Ba3Mo2O8 (barium molybdenum oxide) [#5], neutral Vac_O, O-rich by ML-r²SCAN → defect formation energy 4.68 eV
Pb(111)/MoB2(01−12) by ML-r2SCAN+rVV10 (remark: this method failed a lab check) → ideal work of separation 1.94 J m⁻²
Bi3Lu/HfO2 gate stack by ML-r²SCAN (remark: a learned potential made the glass) → unrelaxed W_sep 1.44 J m⁻²
ZrC(100)/monolayer WSSe (S side down) junction by ML-r2SCAN+rVV10 → unrelaxed work of adhesion 0.54 J m⁻²
Ba3Mg3In3Cu4Ni4 [#129], neutral Vac_Cu, Cu-rich by ML-r²SCAN → defect formation energy 0.31 eV
V-Ru-Bi compound VRuBi [#129], neutral Va_V, V-rich by ML-r²SCAN → defect formation energy 1.69 eV
a-Si-P-Lu-O (cation ratio Si:P:Lu = 83:11:6) by ML-r2SCAN+rVV10 (remark: a learned potential made the glass) → ΔE_form -2.93 eV/atom
Ca2GeO4(101)/rhombohedral Al2O3(01-12) interface by ML-r2SCAN+rVV10 with HSE06 band edges → valence band offset of Ca2GeO4 with respect to Al2O3 0.10 eV
a-Se-Ge-S-Sb (20 at.% Ge, 9 at.% S and 7 at.% Sb, balance Se) by ML-r2SCAN+D3 (remark: a learned potential made the glass) → energy of formation per atom -0.15 eV/atom
a-HfMgON (24.7 at.% Hf, 15.2 at.% Mg, 51.1 at.% O and 9 at.% N) by ML-r²SCAN (remark: a learned potential made the glass) → low-frequency dielectric constant 17.7
TaNi2Ga on Si(001), with segregated Sn by ML-r²SCAN → interfacial energy 0.65 J m⁻²
CaCN2(01-12)/Ba3Nb2O8(0001) interface by ML-r2SCAN+rVV10 with HSE06 band edges → valence band offset of CaCN2 with respect to Ba3Nb2O8 1.95 eV
RuNbO5 (ruthenium niobium oxide) [#55], (010) slab by ML-r²SCAN → ionisation energy 6.76 eV
InGaAs (In fraction 0.25)–InGaP (In fraction 0.125) heterointerface, coherently strained to (001)-oriented In0.75Al0.25As by ML-HSE06 with spin–orbit coupling (remark: this method failed a lab check) → conduction band offset of In0.125Ga0.875P with respect to In0.25Ga0.75As 0.38 eV
amorphous silicon phosphorus magnesium oxide (Si0.57P0.23Mg0.2O1.915) by ML-r2SCAN+rVV10 (remark: a learned potential made the glass) → tensile modulus 65 GPa
Cd2Ni3O5 (cadmium nickel oxide) [#65] by ML-r²SCAN (remark: without LO-TO splitting) → highest Γ-point phonon frequency 515 cm-1
Bi(0001)/monolayer phosphorene junction by ML-r2SCAN+rVV10 with HSE06 band edges (remark: this method failed a lab check) → n-SBH 0.48 eV
BeZnGe2As4 [#82], Li_Be, in the growth that favours it most by ML-r2SCAN with HSE06 band edges (remark: further charges may be stable) → ΔH_f (E_F = E_VBM + E_g/2) 0.29 eV
MgGa2GeP4 [#121] by ML-GW (G0W0@r2SCAN) → predicted energy band gap 2.33 eV
TaNi2Ga on SiGe(001) by ML-r²SCAN → interfacial energy 0.64 J m⁻²
Ge(110) contacted by NiSi by ML-r²SCAN → interfacial energy 1.16 J m⁻²
TlCoRhO4 (thallium cobalt rhodium oxide) [#143] by ML-r2SCAN, from the Fermi surface → direction-averaged plasma frequency 1.35 eV
amorphous yttrium indium aluminum hafnium oxide (Y0.56In0.2Al0.12Hf0.12O1.56) by ML-r²SCAN (remark: a learned potential made the glass) → low-frequency dielectric constant 17.4
Pt3Pb2S2 (platinum lead sulfide) [#166], (0001) slab by ML-r²SCAN → ΔE_H* (r2SCAN) 0.03 eV